{"formula": "NiAl(110) on a Nb2O5(100) (B-type pentoxide structure) substrate", "xc": "ML-r²SCAN+rVV10", "remark": "this method failed a lab check", "interfacial cleavage energy [J m⁻²]": 1.00}
{"formula": "TiAl(101) on B-ended TiB2(0001) (aluminium diboride structure)", "xc": "ML-r²SCAN+rVV10", "remark": "this method failed a lab check", "interfacial cleavage energy [J m⁻²]": 5.38}
{"formula": "Re(0001) on a B-terminated MoB2(0001) (rhombohedral MoB2 structure) substrate", "xc": "ML-r²SCAN+rVV10", "remark": "this method failed a lab check", "interfacial cleavage energy [J m⁻²]": 4.83}
{"formula": "Ag(001) on a Mo-terminated Mo3Si(001) (A15 structure) substrate", "xc": "ML-r²SCAN+rVV10", "remark": "this method failed a lab check", "interfacial cleavage energy [J m⁻²]": 2.50}
{"formula": "Al(111) on ZrO2(111) (baddeleyite structure)", "xc": "ML-r²SCAN+rVV10", "remark": "this method failed a lab check", "interfacial cleavage energy [J m⁻²]": 1.03}
{"formula": "Ag(111) on a Ni2B(112) (CuAl2 structure) substrate", "xc": "ML-r²SCAN+rVV10", "remark": "this method failed a lab check", "interfacial cleavage energy [J m⁻²]": 2.66}
{"formula": "Cu3Au(111) on a SrMoO4(112) (scheelite structure) substrate", "xc": "ML-r²SCAN+rVV10", "remark": "this method failed a lab check", "interfacial cleavage energy [J m⁻²]": 0.66}
{"formula": "Re(0001) on a HfSi(111) (FeB structure) substrate", "xc": "ML-r²SCAN+rVV10", "remark": "this method failed a lab check", "interfacial cleavage energy [J m⁻²]": 4.22}